Q: What does ML-r2SCAN give for Ga4NiZrTe10 [P4/mmm]?
A: The electron-phonon resistivity at 300 K is 96 μΩ cm.

Q: What does ML-r2SCAN give for Sc4Y3La3O16 [P31]?
A: The formation enthalpy is -3.7 eV per atom.

Q: What does ML-r²SCAN+rVV10 give for the interface between Ir(001) and BaO-terminated cubic perovskite-type BaSnO3(001) (remark: this method failed a lab check)?
A: The ideal work of separation is 1.0 J/m^2.

Q: What does ML-r2SCAN give for NiCu3S2 [Pmma]?
A: The B0 is 92 GPa.

Q: What does ML-r²SCAN+rVV10 give for a (1 0 1)-oriented SbSF surface [Pnma]?
A: The ionization potential (IP) is 5.9 eV.

Task: estimate the ML-r²SCAN+rVV10 with HSE06 band edges result for InGaSb2(100) [zincblende (110)] on MnF2(100).
Answer: valence band step from the substrate to the film 2.6 eV

Task: estimate the ML-r²SCAN+rVV10 result for a Ba3V2O8(01-12)/LuVO4(110) stack (remark: this method failed a lab check).
Answer: ideal work of separation 1.2 J/m^2

Q: What does ML-r²SCAN+rVV10 give for Ta2Hf2C3Se2 [P-3m1]?
A: The shear modulus is 64 GPa.